Learned estimates of DFT results for possibly hypothetical materials (not first-principles results)

KTaO₃/Y₀.₅Bi₀.₅Al₀.₂₅Lu₀.₇₅O₃ heterostructure on GdScO₃(001) by an ML model of a dielectric-dependent hybrid + spin-orbit coupling (remark: this method failed a lab check) → valence band offset E_v(first layer) − E_v(second layer) -1.27 eV
Ca0.5Pb0.5Zr0.5Hf0.5O3/KTa0.25Nb0.75O3 on NaTa0.75Sb0.25O3(001) by an ML model of a dielectric-dependent hybrid + spin-orbit coupling (remark: this method failed a lab check) → valence band offset E_v(first layer) − E_v(second layer) 1.25 eV
SrZrO₃/KTaO₃ heterostructure on KTa₀.₅Nb₀.₅O₃(001) by an ML model of a dielectric-dependent hybrid + spin-orbit coupling (remark: this method failed a lab check) → valence band offset E_v(first layer) − E_v(second layer) -0.24 eV
β-Al₁.₂₅Ga₀.₇₅O₃/β-Al₀.₇₅Ga₁.₂₅O₃ heterostructure on β-AlIn₀.₅Ga₀.₅O₃(−201) by an ML model of a dielectric-dependent hybrid + spin-orbit coupling (remark: this method failed a lab check) → valence band offset E_v(first layer) − E_v(second layer) -0.16 eV
Ba₀.₅Ca₀.₅Hf₀.₂₅Sn₀.₇₅O₃/CaHfO₃ heterostructure on GdScO₃(001) by an ML model of a dielectric-dependent hybrid + spin-orbit coupling (remark: this method failed a lab check) → valence band offset E_v(first layer) − E_v(second layer) -0.37 eV
SrHf₀.₅Ge₀.₅O₃/SrSnO₃ heterostructure on KNbO₃(001) by an ML model of a dielectric-dependent hybrid + spin-orbit coupling (remark: this method failed a lab check) → valence band offset E_v(first layer) − E_v(second layer) 0.32 eV
β-AlGaO3/β-Al0.25In0.25Ga1.5O3 on β-Al0.5In0.25Ga1.25O3(010) by an ML model of a dielectric-dependent hybrid + spin-orbit coupling (remark: this method failed a lab check) → valence band offset E_v(first layer) − E_v(second layer) -0.02 eV
NaNbO₃/KTaO₃ heterostructure on K₀.₅Ag₀.₅TaO₃(001) by an ML model of a dielectric-dependent hybrid + spin-orbit coupling (remark: this method failed a lab check) → valence band offset E_v(first layer) − E_v(second layer) 0.22 eV